{"formula": "TaSi2(10-10) deposited on TmN(100)", "xc": "ML-r²SCAN+rVV10 with HSE06 band edges", "remark": "this method failed a lab check; 4f levels left out", "electron barrier [eV]": -0.20}
{"formula": "α-W(111) deposited on MgTiO3(0001)", "xc": "ML-r²SCAN+rVV10 with HSE06 band edges", "remark": "this method failed a lab check", "electron barrier [eV]": 0.65}
{"formula": "YB2(11-20) deposited on Ba3P2O8(0001)", "xc": "ML-r²SCAN+rVV10 with HSE06 band edges", "remark": "this method failed a lab check", "electron barrier [eV]": 2.29}
{"formula": "Pt(100) deposited on SnSb2Te4(0001)", "xc": "ML-r²SCAN+rVV10 with HSE06 band edges", "remark": "this method failed a lab check", "electron barrier [eV]": 0.06}
{"formula": "Pmmn Ag3Sn(100) on P63/mmc Li3As(0001)", "xc": "ML-r²SCAN+rVV10 with HSE06 band edges", "remark": "this method failed a lab check", "electron barrier [eV]": 0.40}
{"formula": "P6/mmm NdGa2(0001) on F-43m SiC(100)", "xc": "ML-r²SCAN+rVV10 with HSE06 band edges", "remark": "this method failed a lab check; 4f levels left out", "electron barrier [eV]": 0.46}
{"formula": "P63/mmc C(0001) on Ia-3d Y3Al5O12(110)", "xc": "ML-r²SCAN+rVV10 with HSE06 band edges", "remark": "this method failed a lab check", "electron barrier [eV]": 4.08}
{"formula": "Pnma PtGe(101) on Pna21 BeSiN2(100)", "xc": "ML-r²SCAN+rVV10 with HSE06 band edges", "remark": "this method failed a lab check", "electron barrier [eV]": 3.95}
{"formula": "TiAl3(001) deposited on Cs2TeCl6(111)", "xc": "ML-r²SCAN+rVV10 with HSE06 band edges", "remark": "this method failed a lab check", "electron barrier [eV]": 0.79}
{"formula": "Mn5Ge3(10-10) deposited on K2Se(111)", "xc": "ML-r²SCAN+rVV10 with HSE06 band edges", "remark": "this method failed a lab check", "electron barrier [eV]": 1.02}
{"formula": "P63/mmc La(0001) on P-4m2 Si3Ge(112) [diamond structure (110)]", "xc": "ML-r²SCAN+rVV10 with HSE06 band edges", "remark": "this method failed a lab check", "electron barrier [eV]": 0.36}
{"formula": "Cr2AlC(10-10) deposited on Ca3Ti2O7(100)", "xc": "ML-r²SCAN+rVV10 with HSE06 band edges", "remark": "this method failed a lab check", "electron barrier [eV]": 0.58}
{"formula": "PaN(100) deposited on CaO(100)", "xc": "ML-r²SCAN+rVV10 with HSE06 band edges", "remark": "this method failed a lab check", "electron barrier [eV]": 1.05}
{"formula": "Bi2Ir2O7(100) deposited on AlSb(110)", "xc": "ML-r²SCAN+rVV10 with HSE06 band edges", "remark": "this method failed a lab check", "electron barrier [eV]": 1.07}
{"formula": "HfSi2(010) deposited on Si2N2O(010), lattice match 4", "xc": "ML-r²SCAN+rVV10 with HSE06 band edges", "remark": "this method failed a lab check", "electron barrier [eV]": 3.64}
{"formula": "P63/mmc Ti(10-10) on I-42d SiO2(001)", "xc": "ML-r²SCAN+rVV10 with HSE06 band edges", "remark": "this method failed a lab check", "electron barrier [eV]": 2.50}